Formula & Symmetry & Case & Theory & Remark & Result \\
\hline
ScAlFe3IrO9 & P63/mcm & (10-10)-oriented surface, from the bulk band edges & ML-DFT-HSE06 & - & valence band maximum below the vacuum level 5.67 eV \\
Ba8SrFe3Pt13 & Pm-3m & - & ML-DFT-r2SCAN & - & average linear thermal expansion coefficient at 300 K 13.7 10⁻⁶/K \\
Sr3Cd2As2Te2 & P2221 & Vac_Te^0, at the Te-rich extreme & ML-r2SCAN+rVV10 & - & E_f 3.91 eV \\
LaSi2 on GaN(10-10) & - & - & ML-r2SCAN with HSE06 band edges & this method failed a lab check & n-type Schottky barrier height 0.75 eV \\
Pd(SO2)2(AsF6)2 & Fdd2 & - & ML-r2SCAN+U & without LO-TO splitting & maximum zone-center phonon frequency (no LO-TO splitting) 1337 cm⁻¹ \\
NaSK & P21/m & - & ML-DFT-r2SCAN & - & hole effective mass mp* 2.59 m0 \\
As23Ge30Te47 glass & - & - & ML-r2SCAN with HSE06's shift & a learned potential made the glass; this method failed a lab check & predicted Tauc-plot optical bandgap 0.55 eV \\
LaPd5/AlGaN2 (0001) contact & - & - & ML-r2SCAN with HSE06 band edges & this method failed a lab check & n-type Schottky barrier height 1.59 eV \\
CaSnO3/SrSnO3 on SrTiO3(001) & - & - & an ML model of a dielectric-dependent hybrid+SOC & this method failed a lab check & Ev(CaSnO3) - Ev(SrSnO3) -0.04 eV \\
HgZn2Si2O7·H2O & Aea2 & - & ML-DFT-r2SCAN & without LO-TO splitting & maximum zone-center phonon frequency (no LO-TO splitting) 3483 cm⁻¹ \\
Mg2V2CuIO7F & Cc & - & ML-r2SCAN+rVV10 & - & electron effective mass m* 9.8 m0 \\
La5Ga4Si4Ru9 & P3m1 & (01-11)-oriented surface & ML-DFT-r2SCAN & - & workfunction 3.48 eV \\
KMoO3(OH) & P43 & - & ML-DFT-r2SCAN & - & hole effective mass mp* 12.8 m0 \\
hexagonal La (0001)/hexagonal MnSb (10-10) junction, fit 2 & - & - & ML-r2SCAN+rVV10 & this method failed a lab check & ideal work of separation 2.17 J/m^2 \\
CuBeF4 & C2/c & - & ML-r2SCAN+U & - & electron effective mass m* 31 m0 \\
La4Bi2Se9 & Pnma & (101)-oriented surface, from the bulk band edges & ML-DFT-HSE06 & - & valence band maximum below the vacuum level 5.57 eV \\